Estimated by a model fitted to DFT

Formula & Method & Remark & Work of separation [J/m^2] \\
\hline
ScGe (111) on Mo (110) & ML-r2SCAN+rVV10 & - & 3.82 \\
bcc W (110) on Sb$_{2}$Te$_{3}$ (0001) & ML-r2SCAN+rVV10 & this method failed a lab check: work of separation & 1.81 \\
Ir$_{2}$P (110) on IrO$_{2}$ (100) & ML-r2SCAN+rVV10 & - & 2.52 \\
Ti$_{3}$Ge (101) on Ti$_{3}$Al (0001) & ML-r2SCAN+rVV10 & - & 3.79 \\
TiRe (110) on HfSiO$_{4}$ (110) & ML-r2SCAN+rVV10 & this method failed a lab check: work of separation & 1.79 \\
Ge$_{2}$Sb$_{2}$Te$_{5}$ (0001) on cubic ZnS (110) & ML-r2SCAN+rVV10 & - & 0.27 \\
LaScO$_{3}$ (100) on BaMgF$_{4}$ (010) & ML-r2SCAN+rVV10 & - & 1.07 \\
I4/mmm Mn2Au(001) on Pnma Ca2SiO4(100) & ML-r2SCAN+rVV10 & this method failed a lab check: work of separation & 1.04 \\
TaP (101) on Mo$_{2}$GaC (10$\bar{1}$0) & ML-r2SCAN+rVV10 & - & 2.54 \\
Pd$_{7}$Se$_{2}$ (10$\bar{1}$) on Sr$_{2}$ZnN$_{2}$ (001) & ML-r2SCAN+rVV10 & this method failed a lab check: work of separation & 1.39 \\
Co$_{2}$FeAl (110) on GaAs (110) & ML-r2SCAN+rVV10 & this method failed a lab check: work of separation & 2.2 \\
I4/m Nb21S8(100) on P3121 Se(10-10) & ML-r2SCAN+rVV10 & this method failed a lab check: work of separation & 2.8 \\
TiRe (100) on Al (100) & ML-r2SCAN+rVV10 & - & 5.21 \\
MnIr (112) on ScNiSb (110) & ML-r2SCAN+rVV10 & this method failed a lab check: work of separation & 3.05 \\
Pnma ThSe2(001) on Fdd2 Sr3As4(010) & ML-r2SCAN+rVV10 & - & 1 \\
Pt(001) on Hf-ended HfB2(0001) (aluminium diboride structure) & ML-r2SCAN+rVV10 & this method has passed no lab check, and failed one on pairs that react & 6.98 \\
P63/mmc Ru2B3(10-10) on Pnnm OsSb2(010) & ML-r2SCAN+rVV10 & this method failed a lab check: work of separation & 2.49 \\
Cr (100) on Sr (10$\bar{1}$1) & ML-r2SCAN+rVV10 & - & 1.43 \\
Rh(001) on SrSnO3(001) (orthorhombic perovskite structure) & ML-r2SCAN+rVV10 & this method failed a lab check: a work of adhesion's change between two substrates & 2.34 \\
TaB$_{2}$ (10$\bar{1}$2) on Pt$_{2}$Ge (10$\bar{1}$0) & ML-r2SCAN+rVV10 & - & 3.88 \\
Co$_{2}$FeAl (110) on AlAs (110) & ML-r2SCAN+rVV10 & this method failed a lab check: work of separation & 2.26 \\
Sn (110) on TaRuSb (110) & ML-r2SCAN+rVV10 & this method failed a lab check: work of separation & 2.26 \\
P63/mmc Ti3Al(10-10) on Cmc21 Si2N2O(100) & ML-r2SCAN+rVV10 & this method failed a lab check: work of separation & 4.19 \\
Zr$_{3}$Si (100) on CoAl (100) & ML-r2SCAN+rVV10 & - & 5.25 \\
YRh$_{2}$ (100) on hexagonal Co (0001) & ML-r2SCAN+rVV10 & - & 3.33 \\
Fm-3m MnO(100) on Pnnm RuSb2(110) & ML-r2SCAN+rVV10 & - & 0.79 \\
Y$_{2}$BiO$_{2}$ (001) on Cr (100) & ML-r2SCAN+rVV10 & - & 2.06 \\
MgV$_{2}$O$_{6}$ (001) on FeF$_{2}$ (001) & ML-r2SCAN+rVV10 & - & 0.81 \\
TiAlN$_{2}$ (001) [rock salt (100)] on Ti (0001) & ML-r2SCAN+rVV10 & - & 3.74 \\
NbP (001) on SmRh (111) & ML-r2SCAN+rVV10 & - & 3.6 \\
Imm2 Cu2GeTe3(010) on Pm-3m Ti3AlC(100) & ML-r2SCAN+rVV10 & - & 2.14 \\
Cu (001)/baddeleyite-type HfO$_{2}$ (111) stack & ML-r2SCAN+rVV10 & this method failed a lab check: a work of adhesion's change between two substrates & 1.07 \\